Estimates, from a fitted model

# ML-estimated Debye temperature Θ_D [K]; ML-estimated bulk modulus K [gigapascals]; ML-estimated heat of formation [eV/atom]; ML-estimated average volume per atom [Å³/atom]; ML-estimated Young's modulus [GPa]
Nb0.35Mo0.65 | 380 245 -0.05 16.54 210
Bi1.8Pb0.2Te3 | 160 36.0 -0.18 33.6 48
CdAg2I4 | 91 12.9 -0.52 36.6 14
Li2Ta4Te8 | 170 45.6 -0.64 25.0 56
SrNdAl4 | 350 62 -0.45 22.8 90
Cs4S5 | 140 14.1 -1.10 37.0 17
BaAg2SnTe2Se2 | 150 30.1 -0.73 30.3 34
Ta4B3Te16 (#12) | 160 29.6 -0.25 27.1 43
ZrScNb | 260 88 -0.07 21.9 80
AlSb2 | 250 50.1 -0.16 26.9 73
Na2Mo2S7 | 210 21.2 -0.75 23.3 27
PrSbBi | 190 58 -0.89 29.8 75
Ca2As5Ag6 | 200 63 -0.36 20.5 63
MgSn6Hg6 (#191) | 130 47.7 -0.06 25.1 35
Nb0.91Hf0.09 | 250 166 -0.04 18.44 90
Sc2B2Ir5O | 350 281 -1.01 12.68 310